Approximate values from a learned model for possibly hypothetical materials

With ML-DFT (r2SCAN), we obtain for the Sn–Mo antisite pair in MoSn$_{2}$ (space group I4/mmm, #139) (charge: 0) a defect formation energy E$_{form}$ of a closely spaced antisite pair of 3.68 eV. Calculations on Sb and Zn on each other's sites in Zn2(SbO4)(OH) (space group Pc) (charge: 0) with ML-DFT (r2SCAN) yield a defect formation energy E$_{form}$ of a closely spaced antisite pair of 2.51 eV. With ML-DFT (r2SCAN), we obtain for the Zn–Mn antisite pair in Mn$_{14}$Zn$_{35}$NiAu$_{6}$ (space group P4/mmm, #123) (charge: 0) a defect formation energy E$_{form}$ of a closely spaced antisite pair of 0.00 eV. With ML-r2SCAN+rVV10, we obtain for the Sb–S antisite pair in CoSbS$_{2}$ (space group R-3m, #166) (charge: 0) a defect formation energy E$_{form}$ of a closely spaced antisite pair of 2.37 eV. Calculations on Cd and Zn on each other's sites in Mg2Cd2ZnTe5 (space group I-4m2) (charge: 0) with ML-r2SCAN+rVV10 yield a defect formation energy E$_{form}$ of a closely spaced antisite pair of -0.08 eV. With ML-r2SCAN+rVV10, we obtain for the Cd–Mn antisite pair in MnCdTe$_{2}$ (space group Pmc2$_{1}$, #26) (charge: 0) a defect formation energy E$_{form}$ of a closely spaced antisite pair of 0.07 eV. With ML-r2SCAN+rVV10, we obtain for the Np–U antisite pair in Np$_{2}$U$_{2}$O$_{11}$ (space group Cm, #8) (charge: 0) a defect formation energy E$_{form}$ of a closely spaced antisite pair of 0.19 eV. With ML-r2SCAN+rVV10, we obtain for the Sb–Mn antisite pair in MnZn$_{2}$SnSb$_{3}$ (space group P-3m1, #164) (charge: 0) a defect formation energy E$_{form}$ of a closely spaced antisite pair of 1.51 eV. With ML-DFT (r2SCAN), we obtain for the Ba–Hf antisite pair in Ba$_{5}$Hf$_{2}$As$_{6}$ (space group P-1, #2) (charge: 0) a defect formation energy E$_{form}$ of a closely spaced antisite pair of 2.34 eV. With ML-DFT (r2SCAN), we obtain for the Au–Rh antisite pair in RhAu (space group Pm-3m, #221) (charge: 0) a defect formation energy E$_{form}$ of a closely spaced antisite pair of 0.27 eV. With ML-DFT (r2SCAN), we obtain for the Ba–Ge antisite pair in BaGe$_{2}$O$_{5}$ (space group Pbam, #55) (charge: 0) a defect formation energy E$_{form}$ of a closely spaced antisite pair of 7.46 eV. Calculations on the As–K antisite pair in KNaLiAs (space group P2$_{1}$/m, #11) (charge: 0) with ML-r2SCAN+rVV10 yield a defect formation energy E$_{form}$ of a closely spaced antisite pair of 3.16 eV. With ML-DFT (r2SCAN), we obtain for S and Ca on each other's sites in CaMgS2 (space group Cmcm) (charge: 0) a defect formation energy E$_{form}$ of a closely spaced antisite pair of 5.94 eV. Calculations on Cu and Zn on each other's sites in Sc2Mg2Cu2MnZn (space group P-4m2) (charge: 0) with ML-DFT (r2SCAN) yield a defect formation energy E$_{form}$ of a closely spaced antisite pair of -0.12 eV. With ML-DFT (r2SCAN), we obtain for the Dy–Co antisite pair in Dy$_{3}$CoGe$_{3}$ (space group C2/m, #12) (charge: 0) a defect formation energy E$_{form}$ of a closely spaced antisite pair of 2.96 eV. Calculations on the Lu–Sr antisite pair in SrLu$_{2}$O$_{4}$ (space group C2/m, #12) (charge: 0) with ML-r2SCAN+rVV10 yield a defect formation energy E$_{form}$ of a closely spaced antisite pair of 1.78 eV. With ML-r2SCAN+rVV10, we obtain for the Al–La antisite pair in La$_{6}$AlSe$_{5}$ (space group C2/m, #12) (charge: 0) a defect formation energy E$_{form}$ of a closely spaced antisite pair of 4.94 eV. Calculations on the P–Ni antisite pair in CoNi$_{3}$P$_{8}$ (space group R-3, #148) (charge: 0) with ML-DFT (r2SCAN) yield a defect formation energy E$_{form}$ of a closely spaced antisite pair of 2.89 eV. Calculations on Pt and La on each other's sites in La2Pt2CSe (space group C2) (charge: 0) with ML-DFT (r2SCAN) yield a defect formation energy E$_{form}$ of a closely spaced antisite pair of 5.57 eV. With ML-DFT (r2SCAN), we obtain for the Ba–Zn antisite pair in Ba$_{2}$Zn$_{5}$F$_{14}$ (space group C2/c, #15) (charge: 0) a defect formation energy E$_{form}$ of a closely spaced antisite pair of 2.65 eV. Calculations on the Ge–Zr antisite pair in ZrGe$_{2}$ (space group P6$_{2}$22, #180) (charge: 0) with ML-DFT (r2SCAN) yield a defect formation energy E$_{form}$ of a closely spaced antisite pair of 3.53 eV. Calculations on the Nb–Au antisite pair in Hf$_{2}$Nb$_{2}$Au (space group I4/mmm, #139) (charge: 0) with ML-DFT (r2SCAN) yield a defect formation energy E$_{form}$ of a closely spaced antisite pair of 1.01 eV. Calculations on Cu and Hg on each other's sites in CuHg2InSe4 (space group Pmn21) (charge: 0) with ML-DFT (r2SCAN) yield a defect formation energy E$_{form}$ of a closely spaced antisite pair of 0.11 eV. With ML-DFT (r2SCAN), we obtain for the Co–Cr antisite pair in CrCo$_{10}$B$_{3}$ (space group Fm-3m, #225) (charge: 0) a defect formation energy E$_{form}$ of a closely spaced antisite pair of -0.02 eV. Calculations on Au and Sc on each other's sites in ScMgPdAu (space group F-43m) (charge: 0) with ML-DFT (r2SCAN) yield a defect formation energy E$_{form}$ of a closely spaced antisite pair of 1.47 eV. Calculations on the Ba–Y antisite pair in BaY$_{2}$Ag$_{3}$ (space group I4mm, #107) (charge: 0) with ML-DFT (r2SCAN) yield a defect formation energy E$_{form}$ of a closely spaced antisite pair of 0.47 eV. Calculations on Ba and Zn on each other's sites in BaZnTi2O6 (space group P4/mmm) (charge: 0) with ML-DFT (r2SCAN) yield a defect formation energy E$_{form}$ of a closely spaced antisite pair of 3.41 eV. With ML-DFT (r2SCAN), we obtain for the Pd–Ti antisite pair in Pd$_{3}$TiNi$_{2}$ (space group Fd-3m, #227) (charge: 0) a defect formation energy E$_{form}$ of a closely spaced antisite pair of 1.02 eV. Calculations on the P–O antisite pair in P$_{4}$O$_{10}$ (space group R3c, #161) (charge: 0) with ML-DFT (r2SCAN) yield a defect formation energy E$_{form}$ of a closely spaced antisite pair of 8.07 eV. Calculations on the As–Ni antisite pair in Ca$_{3}$Ni$_{2}$As$_{3}$ (space group Cmcm, #63) (charge: 0) with ML-DFT (r2SCAN) yield a defect formation energy E$_{form}$ of a closely spaced antisite pair of 2.22 eV. With ML-DFT (r2SCAN), we obtain for the Rh–Ru antisite pair in MnRuRhSb (space group F-43m, #216) (charge: 0) a defect formation energy E$_{form}$ of a closely spaced antisite pair of -0.03 eV. Calculations on the Pd–Ni antisite pair in NiPdTe$_{3}$ (space group Cmc2$_{1}$, #36) (charge: 0) with ML-DFT (r2SCAN) yield a defect formation energy E$_{form}$ of a closely spaced antisite pair of 0.37 eV.